Estimates for ideal, clean interfaces

crystal  functional  remark  work of separation W_sep [J m⁻²]
LaMg(110)/δ-NbN(100) junction  ML-predicted r²SCAN+rVV10  -  2.11
RuAl(110) on top of B-terminated AlB2(0001)  ML-predicted r²SCAN+rVV10  this method has passed no lab check, and failed one on pairs that react  4.13
ZrGe(010)/Lu(0001) junction  ML-predicted r²SCAN+rVV10  -  2.83
CuTe(001)/TiW(100) [bcc (100)] junction  ML-predicted r²SCAN+rVV10  -  2.41